Estimated by a model fitted to DFT

Q: What does ML-predicted r2SCAN+rVV10 give for P-31c Ti6O(0001) on P-3m1 Tm2O2S(0001) (remark: this method failed a lab check: work of separation)?
A: The work of separation is 2.9 J/m².